Estimates from a network trained on simulations (not simulated directly)

| crystal | symmetry | case | theory | remark | result |
|---|---|---|---|---|---|
| TiS3 | P21/m | F on S's site | ML-DD-RSH-CAM | further charges may be stable | transition level above valence band (+1/0) 0.98 eV |
| Cs8As2Te | Immm | temperature: 300 | ML-r²SCAN+rVV10 | - | mean lattice thermal conductivity with one isotope of each element at 300 K by the Boltzmann equation in r2SCAN 0.33 W/(m K) |
| YPt3/aluminum nitride (000-1) contact | - | - | ML-r²SCAN with HSE06 band edges | this method failed a lab check | electron barrier 2.87 eV |
| Ho2VAg2 | C2/m | - | ML-r2SCAN | 4f levels left out | predicted band gap 0.00 eV |
| K3LaTm2SiSe4S4 | Cm | temp. 300 K | ML-r²SCAN+rVV10 | - | isotopically pure lattice thermal conductivity 1.11 W/(m K) |
| Y0.45Ti0.37Nb0.18Ox glass | - | - | ML-r²SCAN+rVV10 | a learned potential made the glass | formation energy -3.52 eV/atom |
| KSr3Lu3Ag2Se9 | Cmcm | (011) surface plane, from the bulk band edges | ML-r2SCAN | - | ionization energy 4.97 eV |
| AuW on amorphous ZrO2 | - | - | ML-r2SCAN | a learned potential made the glass; this method failed a lab check | effective work function 4.38 eV |
| bismuth oxide | R-3c | substitutional carbon impurity at the bismuth site, optimal growth conditions for forming the defect | ML-r²SCAN with HSE06 band edges | further charges may be stable | formation energy with Fermi level in mid gap 2.66 eV |
| lanthanum(001)/lithium tantalate (11−20) interface | - | - | ML-r²SCAN+rVV10 with HSE06 band edges | - | electron barrier 0.66 eV |
| crystalline Cr3Be on amorphous Al2O3 | - | - | ML-r2SCAN | a learned potential made the glass; this method failed a lab check | effective work function 4.21 eV |
| amorphous SiO2/HfO2 with a mixed-oxide dipole layer (75% Yb, 25% V) | - | - | ML-r2SCAN | a learned potential made the glass; this method failed a lab check; the HfO2 is largely crystalline | threshold shift -0.156 V |